Estimates, from a fitted model

For each compound: ML-estimated highest zone-centre phonon frequency [cm-1]; ML-estimated bulk modulus [GPa]
SrH<sub>2</sub>LiClO<sub>3</sub> | 2650 39.2
Ca<sub>3.17</sub>Tb<sub>0.83</sub>Bi<sub>3</sub> | 199 41.0
Sb0.94As0.06 | 163 40.6
W<sub>2</sub>IrMo<sub>2</sub>TiS<sub>12</sub> | 483 65
Sm3Au4In4 [Immm] | 166 85
VFeWO7 | 1012 80
TeCl6O8 | 1026 12.6
As<sub>2</sub>SeSbBi | 206 46.9